Estimates, from a fitted model

# ML-estimated room-temperature thermal conductivity [W/(m K)]; ML-estimated formation enthalpy [eV/at.]; ML-estimated characteristic Debye temperature [K]
CsGa3Se5 0.91 -0.96 179
AgTe2Al7Se9 1.36 -0.92 232
TaScO4 5.1 -3.52 510
TiPrLiO4 1.95 -3.33 509
Pr3Bi5O12 1.24 -2.19 278
Sm2Ge2Te7 0.70 -0.80 175
InK6Sb3 (space group P21/m) 0.81 -0.54 164
EuH3 4.91 -0.55 334